These calculated values have been blurred a little, so none is exact.

Modelling Li on Ga's site next to N on O's site in β-Ga2O3 (C2/m) with approximate hybrid DFT (HSE06), one finds that the (+2/+1) level's depth below the conduction band minimum is about 2.4 eV.
Based on approximate DFT (r2SCAN), the unrelaxed work of separation for the crystalline AlCr/HfO2 interface, with 2 O/nm² at the interface (remark: a learned potential made the glass) is estimated at about 2.5 J/m².
At the approximate r2SCAN+rVV10 with HSE06 band edges level, the band offset VBM(C) − VBM(HfS2) for Fd-3m C(110) on P-3m1 HfS2(0001) is about 0.3 eV.
The value we adopt for the approximate hybrid DFT (HSE06) (+1/0) level relative to the valence band maximum of a Ca-for-Al substitution (Ca_Al) in corundum (alumina) is 0.34 eV.
The value we adopt for the approximate hybrid DFT (HSE06) pair binding energy (neutral defects, positive if bound) of La on Zr's site next to Si on Hf's site in HfZrO4 (Pc, an ordered alloy) is about 1.00 eV.
[approximate r2SCAN+rVV10 with HSE06 band edges] The band offset VBM(GeSb2Te4) − VBM(CdCN2) for the GeSb2Te4 (0001)/CdCN2 (01-12) interface is 0.99 eV.
Within approximate hybrid DFT (HSE06), the (+1/0) level relative to the valence band maximum for the Ga–S complex (Ga_Al–S_N) in wurtzite aluminum nitride (P63mc, No. 186) comes to about 4.91 eV.
Evaluating the band offset VBM(BaO2) − VBM(NaRhO2) for the BaO2 (001)/NaRhO2 (10-14) interface with approximate r2SCAN+rVV10 with HSE06 band edges gives about -1.21 eV.
The approximate hybrid DFT (HSE06) result for the (0/-1) level's depth below the conduction band minimum of F in an interstitial position (F_i) in c-indium oxide (remark: F_i can rearrange into a lower defect) is 1.6 eV.
Approximate r2SCAN+rVV10 with HSE06 band edges predicts the band offset VBM(In2Se3-oct) − VBM(BiOCl) for 1L-BiOCl/1L-In2Se3-oct (remark: this method failed a lab check: barrier for holes) to be about 1.33 eV.
Approximate r2SCAN with HSE06 band edges predicts the φBn for LaCu2 on Ge (111) (remark: this method failed its lab check) to be about 0.40 eV.
Evaluating the pair binding energy (neutral defects, positive if bound) for the Na–Zn complex (Na_Zn–Zn_i) in wurtzite zinc oxide (remark: Na_Zn–Zn_i(+1) has rearranged away from the named sites; a level of Na_Zn may be missing) with approximate hybrid DFT (HSE06) gives about 4.76 eV.
For sample 3 of the contact of amorphous Ni0.50Si0.50 on silicon with Si replaced by B at plane 1, site 1 (4 Si neighbours), approximate r2SCAN (VASP, relaxed) gives the segregation energy E_seg from the bulk as about -0.21 eV.
For the metastable (0/-1) level relative to the valence band maximum for the P–H complex (P_Si–H_i) in hafnium silicate (I41/amd, No. 141), the approximate DFT (r2SCAN) value is about 5.9 eV.
Within approximate DFT (r2SCAN), the metastable (-1/-2) level relative to the valence band maximum for the vacancy–H complex (V_Zr–H_i) in m-zirconia comes to about 1.31 eV.
